# Machine-learning estimates for materials that may not exist

Formula, Functional, Remark, Formation energy per atom [eV atom⁻¹]
amorphous Sr62H23C15 at 1.992 g/cm³, ML-r2SCAN+rVV10, a learned potential made the glass, -0.2
non-crystalline Ta0.69Hf0.31O2.34, ML-r2SCAN+rVV10, a learned potential made the glass, -3.2